Machine-learning estimates for known or invented materials.

AlSi$_{16}$Ge (space group P$\bar{4}$3m) / ML-r²SCAN / mean linear thermal expansion at 300 K 3.9 ppm/K
InSb$_{0.0625}$As$_{0.9375}$/Al$_{0.8125}$Ga$_{0.1875}$As$_{0.1875}$Sb$_{0.8125}$ heterostructure grown on GaSb(001) / ML-HSE06 + SOC (remark: this method failed a lab check) / hole barrier from the first layer into the second -0.12 eV
SrSe$_{3}$ (space group P$\bar{4}$2$_{1}$m) / ML-HSE06 / estimated band gap 1.91 eV
CoS (space group Pnnm), Au on S's site / ML-r2SCAN with HSE06 band edges (remark: further charges may be stable) / transition level above valence band (+1/0) 0.66 eV